InAs/In0.4375Al0.5625As0.4375Sb0.5625 heterostructure on a (001) InAs substrate / ML-HSE06 + spin-orbit coupling (remark: this method failed a lab check) / electron barrier from the first layer into the second: 1.01 eV
AlP0.0625Sb0.9375/In0.8125Ga0.1875As0.75Sb0.25 on InP(001) / ML-HSE06 + spin-orbit coupling (remark: this method failed a lab check) / electron barrier from the first layer into the second: -0.93 eV